formula, symmetry, system, functional, remark, result
C3 Ga3 Sc1, "P-1, No. 2", -, ML-HSE06, -, optical permittivity ε_opt 10
amorphous Se0.74Si0.14Sb0.12, -, -, an ML model of a learned potential, -, specific mass 4.1 g/cm^3
rhombohedral Al2O3(01-12)/NiF2(100) interface, -, -, ML-r2SCAN+rVV10 with HSE06 band edges, -, valence-band offset (Al2O3 minus NiF2) -0.1 eV
Co2 Na9 O7, "Pca2_1, No. 29", "oxygen vacancy hopping, ion charge: -2, path: the easiest", ML-HSE06 on a learned potential's paths, -, activation barrier for hopping 0.9 eV
amorphous Co0.78B0.17Fe0.05, -, -, ML-r²SCAN, a learned potential made the glass; the modulus is about 15% above a fully relaxed glass's, Young's modulus 172 GPa
KNa(OH)2, I4/mcm, (211) surface, ML-r²SCAN, -, ionization energy 4.1 eV
LiHf2N3, Immm, (001) surface, ML-r²SCAN, -, specific surface energy 1.4 J m-2
amorphous As57Te43, -, -, ML-r2SCAN+rVV10, a learned potential made the glass, Young's modulus 21 GPa
Sr2SnTiO6, P21/c, (010) surface, ML-r²SCAN, -, ionization energy 6.3 eV
Sr3Be2Si2, Immm, "Be and Si on each other's sites, charge: 0", ML-r²SCAN, -, antisite pair formation energy (nearby sites) 0.9 eV
SrO(100)/cubic GaN(110) interface, -, -, ML-r2SCAN+rVV10 with HSE06 band edges, -, valence-band offset (SrO minus GaN) -0.7 eV
As1 Mg1 Na1, "F-43m, No. 216", -, ML-r²SCAN, -, E_form -0.8 eV per atom
C in Rh at 750 K, -, -, ML-r²SCAN, -, Gibbs free energy of grain boundary segregation -0.7 eV
PtCoO2(01-12)/RbLuO2(0001) Schottky contact, -, -, ML-r2SCAN+rVV10 with HSE06 band edges, this method failed a lab check, n-type Schottky barrier 4.4 eV
amorphous S0.53Ge0.26As0.16Si0.05, -, -, ML-r2SCAN+D3, a learned potential made the glass, predicted band gap (tail states excluded) 2.0 eV
amorphous In74Sn23Zn3 oxide, -, -, ML-r2SCAN+rVV10, a learned potential made the glass, gravimetric density 6.8 g/cm^3